Formula; Symmetry; Functional; Vibrational energy at 0 K [meV/atom]
Ca5GeP2; P212121; ML-r2SCAN+rVV10; 32.4
Mn2ZrSe4; Cm; ML-r²SCAN; 25.2
FeTa3Se6; I-43d; ML-r²SCAN; 30.0
AuVS2; P63/mmc; ML-r²SCAN; 47.2
ThNiBi2O8; P21/m; ML-r²SCAN; 58.8
NaSb(SO4)2; C2/m; ML-r²SCAN; 86
Ti3V2Mo3C8; P63/mmc; ML-r²SCAN; 81
Au5Ge; R32; ML-r²SCAN; 14.7
HfTi2N; Cmmm; ML-r²SCAN; 55.1
LaCo2Zr2C; I4/mmm; ML-r²SCAN; 39.0
CuF2·2H2O; C2/m; ML-r2SCAN+U+rVV10; 169
ErCrOS2; C2/m; ML-r²SCAN; 49.9